Surrogate-model predictions

formula, functional, remark, work of separation [J/m2]
AuSn(10-11) (P6_3/mmc) on Nb2B3(010) (Cmcm), ML-r2SCAN+rVV10, -, 3
Co2MnSi(110) (Fm-3m) on LaCuOS(102) (P4/nmm), ML-r2SCAN+rVV10, this method failed a lab check: work of separation, 1.5
W5Si3(110) (I4/mcm) on Ho(0001) (P6_3/mmc), ML-r2SCAN+rVV10, -, 3.7
Cu3Au(111) on YSi(111) (CrB structure), ML-r2SCAN+rVV10, "this method has passed no lab check, and failed one on pairs that react", 2.3
Ta(110) (Im-3m) on InGaSb2(112) (P-4m2) [zincblende (110)], ML-r2SCAN+rVV10, this method failed a lab check: work of separation, 2.4
Cr(110)–Y-terminated YB2(0001) interface, ML-r2SCAN+rVV10, "this method has passed no lab check, and failed one on pairs that react", 3.1
Im-3m W(110) on Fddd Sc2S3(001), ML-r2SCAN+rVV10, this method failed a lab check: work of separation, 1.9
I4/mcm Zr2Ni(110) on Pm-3m YAg(110), ML-r2SCAN+rVV10, -, 2.5